Estimated by a model fitted to DFT

compound & method & remark & result \\
\hline
ZnGeP₂(100) with a TmTl(110) overlayer & surrogate r2SCAN+rVV10 & this method failed a lab check: work of separation & work of interfacial separation 2.04 J/m2 \\
ilmenite-type CaSnO₃(011̄2) with a RbAu(110) overlayer & surrogate r2SCAN+rVV10 & - & work of interfacial separation 0.74 J/m2 \\
Al₄C₃(0001) with a Fe(111) overlayer & surrogate r2SCAN+rVV10 & this method failed a lab check: work of separation & work of interfacial separation 1.72 J/m2 \\
Y₂C(0001) with a PdGe(111) overlayer & surrogate r2SCAN+rVV10 & - & work of interfacial separation 2.97 J/m2 \\
Na₃P(101̄0) with a CoSi₂(111) overlayer & surrogate r2SCAN+rVV10 & this method failed a lab check: work of separation & work of interfacial separation 1.13 J/m2 \\
Pm-3m PaIr3(110) on P63/mcm Zr5Al3C(10-10) & surrogate r2SCAN+rVV10 & - & work of interfacial separation 5.01 J/m2 \\
Ni₃Ge(100) with a W₅Si₃(100) overlayer & surrogate r2SCAN+rVV10 & - & work of interfacial separation 4.66 J/m2 \\
Ca₄Bi₂O(001) with a LaCd(100) overlayer & surrogate r2SCAN+rVV10 & this method failed a lab check: work of separation & work of interfacial separation 0.88 J/m2 \\
I41/amd Sn(110) on Fm-3m Rb2SnCl6(111) & surrogate r2SCAN+rVV10 & this method failed a lab check: work of separation & work of interfacial separation 0.25 J/m2 \\
MoB₂(101̄1) with an YGe₃(001) overlayer & surrogate r2SCAN+rVV10 & - & work of interfacial separation 3.29 J/m2 \\
BaMgF₄(010) with a ScPt₃(100) overlayer & surrogate r2SCAN+rVV10 & this method failed a lab check: work of separation & work of interfacial separation 0.98 J/m2 \\
P41212 Ti5Si4(100) on Fm-3m K2PtCl6(111) & surrogate r2SCAN+rVV10 & this method failed a lab check: work of separation & work of interfacial separation 1.81 J/m2 \\
Sr(0001) with a TiGa₃(112) overlayer & surrogate r2SCAN+rVV10 & - & work of interfacial separation 1.69 J/m2 \\
Mg(0001) bonded to BaSO₄(100) & surrogate r2SCAN+rVV10 & this method failed a lab check: a work of adhesion's change between two substrates & work of separation (WoS) 0.64 J/m2 \\